# Approximate values from a learned model for possibly hypothetical materials (not simulated directly)

## Ca3Ge2P4 (P21/c, No. 14), selenium substituting for phosphorus
ML-DD-RSH-CAM results
remark: further charges may be stable
transition level above valence band (0/-1): 1.43 eV

## As2HgK4 (R-3m, No. 166), potassium on the mercury site
ML-DD-RSH-CAM results
remark: further charges may be stable
transition level above valence band (0/-1): 1.99 eV

## OSeW (P-3m1, No. 164), selenium on the tungsten site
ML-HSE results
remark: further charges may be stable
transition level above valence band (0/-1): 0.84 eV

## Si (Fd-3m, No. 227), substitutional aluminum dopant
ML-HSE results
remark: further charges may be stable
transition level above valence band (0/-1): 0.06 eV

## Ag2BeGeS4 (I-4, No. 82), neodymium substituting for beryllium
ML-r2SCAN with HSE06 band edges results
remark: further charges may be stable; 4f levels left out
transition level above valence band (0/-1): 2.16 eV

## BaGeTeO6 (P312), N on Te's site
ML-HSE results
remark: further charges may be stable
transition level above valence band (0/-1): 2.33 eV

## MgO3Se (Pnma, No. 62), thulium substituting for magnesium
ML-r2SCAN with HSE06 band edges results
remark: further charges may be stable; 4f levels left out
transition level above valence band (0/-1): 4.13 eV

## NaLiCuP (Pmn21), P vacancy
ML-r2SCAN+rVV10 with HSE06 band edges results
remark: further charges may be stable
transition level above valence band (0/-1): 1.13 eV